Machine-learning estimates, not calculations

compound & functional & remark & work of separation [J/m²] \\
\hline
NaCl(110) [Fm$\bar{3}$m] on top of Pr$_2$O$_3$(0001) [P$\bar{3}$m1] & ML-predicted r2SCAN+rVV10 & - & 0.53 \\
Pbcn V2C(110) on I-42d SiO2(001) & ML-predicted r2SCAN+rVV10 & this method failed a lab check: work of separation & 3.28 \\
I4/mcm Mo5Si3(110) on Fm-3m KI(110) & ML-predicted r2SCAN+rVV10 & this method failed a lab check: work of separation & 0.67 \\
TiAl(001) [P4/mmm] on top of Ca$_2$SnO$_4$(010) [Pbam] & ML-predicted r2SCAN+rVV10 & this method failed a lab check: work of separation & 4.52 \\
Fm-3m LaTe(100) on P-3m1 MgCl2(0001) & ML-predicted r2SCAN+rVV10 & this method failed a lab check: work of separation & 0.23 \\
AgMg(110) on WO$_3$($\bar{1}$01) (monoclinic tungsten trioxide type) & ML-predicted r2SCAN+rVV10 & this method failed a lab check: a work of adhesion's change between two substrates & 1.28 \\
Cmc21 SrBi2Ta2O9(100) on Pa-3 RuS2(100) & ML-predicted r2SCAN+rVV10 & - & 1.52 \\
P63/mmc Pr(0001) on Pm-3m Sc3InN(110) & ML-predicted r2SCAN+rVV10 & - & 1.92 \\